Machine-learned estimates follow: all values approximate what the named method would give, and none is a calculation or measurement. Some random noise has been added.

If ML-r2SCAN meta-GGA is used for Al(001) on B-terminated AlB2(0001) (aluminium diboride structure) with O impurities at 6.4e14 cm⁻² where the two meet (remark: not checked against measurements), the resulting relaxed work of adhesion is 1.34 J/m².
ML-r2SCAN meta-GGA relaxed separation work for the interface between Re(0001) and La2SiO5(-101) (X1 oxyorthosilicate structure) containing 4.1e14 Mg atoms per square centimetre (remark: not checked against measurements): 0.8 J/m².
This section concerns Ir(111) on ZrO2(-111) (baddeleyite structure) with an amount of N equivalent to 0.14 ML trapped beneath the film (remark: this method failed a lab check: a work of adhesion's change between two substrates), whose relaxed work of separation (impurity left on the energetically preferred surface) in ML-r2SCAN+rVV10 is 1.1 J/m².
The ML-r2SCAN meta-GGA relaxed interfacial work of separation for Os(0001) in contact with TiO2(100) (rutile structure) across an interface containing C at an areal density of 13.3 nm^-2 (remark: not checked against measurements) is about 0.5 J/m².
